Values estimated by a neural network for possibly hypothetical materials.

We ran ML-r2SCAN+rVV10 on amorphous Te64Hf36 oxide (remark: a learned potential made the glass) and found that its Young's modulus of elasticity is 61 GPa.